| Crystal | Symmetry | Case | Method | Remark | Result |
|---|---|---|---|---|---|
| SrGeO2 | Pnma | - | ML-r2SCAN | - | mean lattice thermal conductivity with one isotope of each element at 300 K by the Boltzmann equation in r2SCAN 5 W/(m K) |
| TiPtCu | Cmcm | - | ML-r2SCAN | - | plasma frequency 4.1 eV |
| amorphous La0.52Hf0.43Bi0.05Ox | - | - | ML-r2SCAN+rVV10 | a learned potential made the glass | formation energy -3.6 eV/atom |
| interface of SiGe (Ge content 93.75%) with SiGe (Ge content 78.125%) grown on GaAs(110) | - | - | ML-HSE06 with spin–orbit coupling | this method failed a lab check | electron barrier from the first layer into the second 0.0 eV |
| BaY2NiSnSe9 | P4mm | - | ML-r2SCAN+rVV10 | - | energy of formation -1.3 eV/atom |
| amorphous Hf0.71Sr0.29Ox | - | - | ML-r2SCAN | a learned potential made the glass | static dielectric constant 16 |
| double-layer Li2MoS4 | - | - | ML-r2SCAN+rVV10 | this method failed a lab check | work of separation 0.19 J/m² |
| AcY(BCl4)6 | Fm-3 | - | ML-r2SCAN | - | energy of formation -1.6 eV/atom |
| double-layer SiH | - | - | ML-r2SCAN+rVV10 | this method failed a lab check | work of separation 0.16 J/m² |
| ScPd3 on top of BAs(110) | - | - | ML-r2SCAN with HSE06 band edges | this method failed a lab check | electron barrier 1.5 eV |
| Ba2LaCu3O7 | P4mm | - | ML-r2SCAN | - | energy of formation -2.0 eV/atom |
| amorphous S0.58Sb0.42 | - | - | ML-r2SCAN with HSE06's shift | a learned potential made the glass; this method failed a lab check | estimated Tauc gap 1.7 eV |
| double-layer Ni2SbTe2 | - | - | ML-r2SCAN+rVV10 | this method failed a lab check | work of separation 0.42 J/m² |
| Sr3Ti2O7(001) [I4/mmm]/SrTiO3(100) [Pm-3m] interface, coincidence cell 4 | - | - | ML-r2SCAN+rVV10 with HSE06 band edges | - | valence offset (film less substrate) -0.2 eV |
| Ca3TiO5 | P-43m | (310) surface, from the bulk band edges | ML-HSE06 | - | ionization energy 5.1 eV |
| Co2Si(001) [Pnma]/SrV2O6(101) [Pnma] junction | - | - | ML-r2SCAN+rVV10 | this method failed a lab check | work of separation 1.1 J/m² |
| TiIr8 | I4/mmm | - | ML-r2SCAN | - | bulk modulus 348 GPa |
| BaLaSbO5 | P21 | - | ML-r2SCAN | - | bulk modulus 97 GPa |
| Mn | I-43m | dilute Au solute | ML-r2SCAN | - | heat of solution from its element -0.4 eV |
| FeSiP3O11 | R-3c | - | ML-r2SCAN+U | - | electronic permittivity 2.8 |
| MgPd3Sn3 | R-3 | (11-20) surface | ML-r2SCAN | - | adsorption energy of H by r2SCAN -0.1 eV |
| amorphous Ga0.57Mg0.24Sr0.19Ox | - | - | ML-HSE06 | a learned potential made the glass | estimated gap with tail states 4.3 eV |
| CsGdSeS | P63mc | point defect V_S, growth conditions most conducive to defect formation | ML-r2SCAN+rVV10 with HSE06 band edges | further charges may be stable | formation energy with Fermi level in mid gap -0.2 eV |
| a-SiO2/a-HfO2 interface with Ba–U oxide interlayer (cation ratio 50:50) | - | - | ML-r2SCAN | a learned potential made the glass; this method failed a lab check; the HfO2 is largely crystalline | threshold shift -0.60 V |
| YCoC2 | Amm2 | - | ML-r2SCAN, quasi-harmonic to first order | - | mean linear thermal expansion at 300 K by r2SCAN 7 10⁻⁶/K |
| SrSnO3(010) [Pnma]/CdSe(100) [F-43m] interface | - | - | ML-r2SCAN+rVV10 with HSE06 band edges | - | valence offset (film less substrate) -1.5 eV |
| BaTiV2S8 | P-3m1 | (0001) surface, from the bulk band edges | ML-HSE06 | - | ionization energy 5.1 eV |
| amorphous Si48Ti26Zr26 oxide | - | - | ML-r2SCAN with HSE06's shift | a learned potential made the glass; this method failed a lab check | estimated Tauc gap 4.6 eV |
| In4Sn3O12 | P-1 | point defect Rh_Sn | an ML model of the study of a defect (r2SCAN, against HSE06's band edges) | further charges may be stable | defect's formation energy in mid-gap, under the growth that favours it 0.5 eV |
| MnSc2Se2S2 | Cm | point defect V_Sc, growth conditions most conducive to defect formation | ML-r2SCAN with HSE06 band edges | further charges may be stable | formation energy with Fermi level in mid gap 0.9 eV |
| double-layer AgCSO3F3 | - | - | ML-r2SCAN+rVV10 | this method failed a lab check | work of separation 0.15 J/m² |
| X1-La2SiO5 | - | - | ML-HSE06 | without LO-TO splitting | top optical phonon 995 cm-1 |